ML-DFT-HSE06 gives MgCuVAs₂O₈F₂ in P1, No. 1 a predicted energy band gap of 2.7 eV.

ML-r²SCAN+rVV10 gives melt-quenched amorphous Si₀.₈₃Hf₀.₁₇O₁.₄₅₅N₀.₃₆₄ (remark: a learned potential made the glass) a Young modulus of 99 GPa.